Estimates, from a fitted model

Columns: ML-estimated lattice parameter a [Å]; ML-estimated bulk modulus [GPa]; ML-estimated Debye temperature [kelvins]
Cr$_{0.39}$Pt$_{0.61}$ (Fm$\bar{3}$m) is 3.664 220 340
Ca$_2$NiO$_6$Te (R$\bar{3}$m) is 5.474 150 480
CeNSi (I4/mmm) is 3.935 110 400
Hf5AlSn2 (I4/mcm) is 8.79 120 260
GeP$_4$Rb$_5$Se$_{12}$ (P4$_2$/m) is 12.23 15 140
K$_2$Ti (P6$_3$/mmc) is 5.491 8 140
C$_4$CdI$_6$ (P4/mnc) is 10.27 12 120
CdCl$_6$CrNa (P$\bar{3}$1c) is 6.57 23 210
Al$_3$O$_{12}$Zr$_4$ (I$\bar{4}$3d) is 9.44 200 680
Er$_2$RuSi (P4/mmm) is 5.997 100 250
BHfNi (P$\bar{6}$2m) is 6.44 210 430
LaAlPd (P-62m) is 7.60 78 230
K$_{0.4}$Rb$_{0.4}$Fe$_{1.6}$SeS (I4/m) is 6.35 27 210
GdCo3.36Ni1.64 (P6/mmm) is 5.150 140 340
H2NiGe3O8 (P4332) is 8.21 150 580
Cd$_4$Co$_4$Eu$_3$ (I$\bar{4}$3m) is 8.08 56 200
B$_2$CaMn$_3$ (P6/mmm) is 4.980 110 520
Co$_{0.64}$Pt$_{0.36}$Si$_3$ (Im$\bar{3}$) is 5.692 150 480
La3CoGaO7 (P63) is 8.63 130 380
TbTmAu (I4mm) is 6.45 76 180
Nb2.97Zr0.03SnS6 (P6322) is 5.635 68 310
CeRuZn (P$\bar{6}$2m) is 7.50 90 200
BaCa$_2$Ge$_2$MgO$_8$ (P$\bar{3}$) is 5.581 100 460
F$_4$GaTl (P4/mmm) is 4.690 51 260